Estimates for ideal, clean interfaces

When a rhombohedral B₁₃C₂(0001)/hexagonal V₂AlC(0001) junction is calculated with ML-r²SCAN+rVV10, the work of separation is 5.52 J/m².
We ran ML-r²SCAN+rVV10 on Im-3m Cr(100) on F-43m LiZnN(110) (remark: this method failed a lab check: work of separation) and found that its work of separation is 2.41 J/m².
We ran ML-r²SCAN+rVV10 on I4/mcm Pt3Ge(211) on P63/mmc Re(0001) and found that its work of separation is 4.42 J/m².
When a cubic CoSi(110)/cubic ZnTe(110) junction is calculated with ML-r²SCAN+rVV10 (remark: this method failed a lab check: work of separation), the work of separation is 0.96 J/m².